Estimated by a model fitted to DFT

HfO$_2$ in Pca2$_1$, No. 29, defect pair of substitutional Ag on the Hf site and substitutional La on the Hf site by estimated HSE06 (remark: shallow levels aren't counted) → (+/0) thermodynamic transition level above the valence band edge 0.55 eV